Machine-learning estimates, not calculations

1. P-3m1 Ag2F(01-11) on P4/mmm TiAlN2(001) [rock salt (100)]: surrogate r²SCAN+rVV10 work of separation per unit area 2.45 J m⁻²